A fitted model's guesses for real and hypothetical materials (not calculations):

ML-r²SCAN+rVV10 run on CaIn2Te4 in #97 finished: electron band mass = 0.25 m0
ML-r²SCAN+U run on SrLaFeMoO6 in #148 finished: electron band mass = 2.3 m0
ML-r²SCAN run on Li2AgSbSe4 in #82 finished: electron band mass = 0.4 m0
ML-HSE06 with spin-orbit coupling where it matters, over all directions run on Sr11Zr2Bi2O12 in Pbam finished: electron band mass = 0.6 m0
ML-r²SCAN run on Sr3BiIrO6 in R-3c finished: electron band mass = 1.3 m0
ML-r²SCAN+rVV10 run on SrLa2O4 in #62 finished: electron band mass = 1.0 m0
ML-r²SCAN+rVV10, without spin-orbit coupling, over all directions run on CsYCdS3 in #63 finished: electron band mass = 0.6 m0
ML-r²SCAN run on RbY(SO4)2 in #147 finished: electron band mass = 2.2 m0
ML-r²SCAN+rVV10 run on C14H10IN3O2 in P-1 finished: electron band mass = 7 m0
ML-r²SCAN run on Rb2K3IrO6 in C2/m finished: electron band mass = 10 m0
ML-r²SCAN run on Na3Y3TeS8 in #166 finished: electron band mass = 0.6 m0
ML-r²SCAN+rVV10, without spin-orbit coupling, over all directions run on MgFeSe2 in #115 finished: electron band mass = 4 m0
ML-r²SCAN, without spin-orbit coupling, over all directions run on NaGe2N3 in #36 finished: electron band mass = 0.28 m0
ML-r²SCAN+U run on Mg3Mn11VSn12O42 in #204 finished: electron band mass = 0.5 m0
ML-r²SCAN+rVV10 run on Pb3H5N5O in P21/c finished: electron band mass = 0.4 m0
ML-r²SCAN run on RbZnF3 in Pm-3m finished: electron band mass = 0.5 m0
ML-r²SCAN+U run on Ce(HRuO2)3 in #160 finished: electron band mass = 5 m0
ML-r²SCAN run on Fr2CrNb2S6 in #12 finished: electron band mass = 1.5 m0
ML-r²SCAN+rVV10 run on Ba2Ca2Bi3 in #12 finished: electron band mass = 0.6 m0
ML-r²SCAN+rVV10 run on Ba2PuS6 in P42/nmc finished: electron band mass = 8 m0
ML-r²SCAN run on Ba2CuWO6 in Fm-3m finished: electron band mass = 3 m0
ML-r²SCAN+rVV10 run on HfSi2S6 in #43 finished: electron band mass = 1.7 m0
ML-r²SCAN+rVV10, over all directions run on BaAlSbO in #186 finished: electron band mass = 0.3 m0
ML-r²SCAN+rVV10 run on BaSrPH in P21/c finished: electron band mass = 0.8 m0